Estimates, from a fitted model

Columns: ML-estimated linear thermal expansivity [10⁻⁶/K]; ML-estimated volume per atom [Å³/atom]; ML-estimated thermal conductivity [W/(m K)]
Al1.96Fe0.04O5Si is 6.9 10.1 8.6
Mo0.84W0.16 is 5.1 15.6 136
TaB1.8432Ir0.0768 is 6.1 9.3 37.0
YbGeB [P63/mmc] is 11 15.8 13.2
TiZrBr6 is 23 30 0.93
molybdenum monosulfide (MoS) is 10 16.2 14.4
Fe1 Pt2 is 11 14.3 56
BaWS4 is 14 27 1.51
NbO0.7B1.29 is 6.6 10.0 30.2
Cu1 O7 Si2 Sr2 is 9 13.8 3.29
B2 In1 Mn2 is 13 11.0 10.8
Hf2 S7 Tb2 is 11 21 1.03
RbBaBr3 is 36 39 0.74
Al1 O4 Rb1 Si1 is 12 15.1 2.46
In1 K1 O2 is 14 14.3 5.9
Ta4CoC5 is 7.3 10.8 19.9